Cu2GeMo3O13 (#1) was studied in ML-DFT-r2SCAN, where its average sound velocity equals 3.04 km s⁻¹.

Within ML-DFT-r2SCAN, Hf5Mn6P4Rh13 (#40) is found to have an average sound velocity of 3.12 km s⁻¹.

Within ML-DFT-r2SCAN, CuAgMoAuS8 (P1) is found to have an average sound velocity of 1.91 km s⁻¹.

Within ML-DFT-r2SCAN, SrPt2Te2C (#139) is found to have an average sound velocity of 1.75 km s⁻¹.

Tb2Mn12P7 (#174) was studied in ML-DFT-r2SCAN, where its average sound velocity equals 3.75 km s⁻¹.

BaSiOF4 (#67) was studied in ML-DFT-r2SCAN, where its average sound velocity equals 2.85 km s⁻¹.

Au5Mg4Se (#123) was studied in ML-DFT-r2SCAN, where its average sound velocity equals 1.64 km s⁻¹.

ZrTi2AuO (I4/mmm) was studied in ML-DFT-r2SCAN, where its average sound velocity equals 3.20 km s⁻¹.

Within ML-r2SCAN+rVV10, Li2CdSiSe4 (I-4) is found to have an average sound velocity of 2.19 km s⁻¹.

Within ML-DFT-r2SCAN, Ti3Os2Rh3 (#189) is found to have an average sound velocity of 3.32 km s⁻¹.

Within ML-DFT-r2SCAN, Sc2La2Rh3 (#166) is found to have an average sound velocity of 2.15 km s⁻¹.

BaNi3Ga2 (P6/mmm) was studied in ML-DFT-r2SCAN, where its average sound velocity equals 2.83 km s⁻¹.

Within ML-r2SCAN+rVV10, CuCrP2Te6 (#5) is found to have an average sound velocity of 1.78 km s⁻¹.

HgCd3Te4 (#121) was studied in ML-DFT-r2SCAN, where its average sound velocity equals 1.67 km s⁻¹.

LiFeNiMoP2 (I4/mmm) was studied in ML-DFT-r2SCAN, where its average sound velocity equals 3.83 km s⁻¹.

PrFePt (P-62m) was studied in ML-DFT-r2SCAN, where its average sound velocity equals 1.95 km s⁻¹.

Within ML-r2SCAN+rVV10, Mg2TeBi (#123) is found to have an average sound velocity of 1.76 km s⁻¹.

Within ML-DFT-r2SCAN, La9ZrScTi7N18 (#115) is found to have an average sound velocity of 4.08 km s⁻¹.

Within ML-DFT-r2SCAN, Mg5Au3 (#193) is found to have an average sound velocity of 2.26 km s⁻¹.

ScCoSn3 (#65) was studied in ML-DFT-r2SCAN, where its average sound velocity equals 2.47 km s⁻¹.

Mn2GaSi (Immm) was studied in ML-DFT-r2SCAN, where its average sound velocity equals 3.72 km s⁻¹.

Within ML-DFT-r2SCAN, Ti2CIr (#123) is found to have an average sound velocity of 3.84 km s⁻¹.

NiPt6Al (#123) was studied in ML-DFT-r2SCAN, where its average sound velocity equals 2.44 km s⁻¹.

Hf2Mn3Zn (C2/m) was studied in ML-DFT-r2SCAN, where its average sound velocity equals 3.09 km s⁻¹.